Estimates for ideal, clean interfaces

At the ML-estimated r2SCAN+rVV10 level, HgI2 (001) [P42/nmc] on a ZnRh2O4 (110) [Fd-3m] substrate shows a work of separation of 0.87 J m⁻².
At the ML-estimated r2SCAN+rVV10 level, LaSn3 (111) [Pm-3m] on a Mo2GaC (0001) [P63/mmc] substrate shows a work of separation of 3.35 J m⁻².
At the ML-estimated r2SCAN+rVV10 level, GaBO3 (10-11) [R-3c] on a RuSi (100) [P213] substrate shows a work of separation of 1.42 J m⁻².
According to ML-estimated r2SCAN+rVV10, TaSi2 (10-11) [P6422] on a MoO2 (001) [P42/mnm] substrate has a work of separation of 2.27 J m⁻².
At the ML-estimated r2SCAN+rVV10 level, V (110) in contact with MoB2 (01−12) (remark: this method has passed no lab check, and failed one on pairs that react) shows a work of separation of 5.36 J m⁻².
At the ML-estimated r2SCAN+rVV10 level, LaYO3 (100) [Pnma] on a Bi2Al4O9 (100) [Pbam] substrate shows a work of separation of 0.47 J m⁻².
According to ML-estimated r2SCAN+rVV10, Ti3O (0001) [P-31c] on a MgH2 (101) [P42/mnm] substrate (remark: this method failed a lab check: work of separation) has a work of separation of 2.53 J m⁻².
According to ML-estimated r2SCAN+rVV10, NiF2 (100) [P42/mnm] on a ZrO2 (111) [Fm-3m] substrate has a work of separation of 1.33 J m⁻².